Task: estimate the ML-HSE06 result for CaThTa₂O₈ (space group C2, no. 5).
Answer: optical permittivity ε_opt 4.12

Task: estimate the ML-HSE06, on the structure from r²SCAN+rVV10 result for Na8AlB7Se16 (space group Cmc21).
Answer: electronic contribution to the relative permittivity at the HSE06 level 4.45

Q: What does ML-HSE06 give for CaVO2(AsO4) (space group P21/c)?
A: The optical permittivity ε_opt is 3.53.

Q: What does ML-HSE06 give for LuNbO4 (space group C2/c)?
A: The optical permittivity ε_opt is 4.35.

Task: estimate the ML-HSE06 result for Cs₃NdZnAg₆Te₇ (space group P-1, no. 2).
Answer: optical permittivity ε_opt 6.68

Task: estimate the ML-HSE06 result for LiCu₃F₇ (space group C2/c, no. 15).
Answer: optical permittivity ε_opt 2.40

Task: estimate the ML-r2SCAN result for Li2CdGeO4 (space group Pmn21).
Answer: r2SCAN high-frequency relative permittivity 3.27

Q: What does ML-HSEsol give for Li₂SCl₄ (space group P4/mmm, no. 123)?
A: The optical permittivity ε_opt is 3.11.

Q: What does ML-r2SCAN give for CeNpO₄ (space group Pnna, no. 52)?
A: The optical permittivity ε_opt is 5.75.

Q: What does ML-HSE06 give for NiTeO4 (space group P2/c)?
A: The optical permittivity ε_opt is 4.20.

Q: What does ML-r²SCAN and r²SCAN+rVV10 give for elpasolite Cs₂NaYCl₆?
A: The optical permittivity ε_opt is 2.71.

Task: estimate the ML-HSE06 result for CaWRuO₆ (space group P2₁, no. 4).
Answer: optical permittivity ε_opt 5.59

Task: estimate the ML-HSE06 result for RbBO₂ (space group R-3c, no. 167).
Answer: optical permittivity ε_opt 2.29

Q: What does ML-r2SCAN give for K₄Bi₂O₅ (space group Pnna, no. 52)?
A: The optical permittivity ε_opt is 3.27.

Task: estimate the ML-HSE06 result for BaMg2Bi2 (space group P-3m1).
Answer: optical permittivity ε_opt 10.4

Task: estimate the ML-r2SCAN result for Cr₂Si₃CO₁₀ (space group I4mm, no. 107).
Answer: r2SCAN high-frequency relative permittivity 2.81